# Approximate values from a learned model for materials that may not exist (not calculations)

Within ML-r2SCAN and r2SCAN+rVV10, Fr2CeI6 (Fm-3m) is found to have a low-frequency dielectric constant of 7.9.